Estimates for ideal, clean interfaces

## cubic Nb3Ge(111)/cubic Rb2SnCl6(111) interface
surrogate r²SCAN+rVV10 results
remark: this method failed a lab check: work of separation
ideal work of separation: 1.71 J m⁻²

## cubic FeCo(110)/trigonal ThCu2P2(10-11) interface
surrogate r²SCAN+rVV10 results
remark: this method failed a lab check: work of separation
ideal work of separation: 2.85 J m⁻²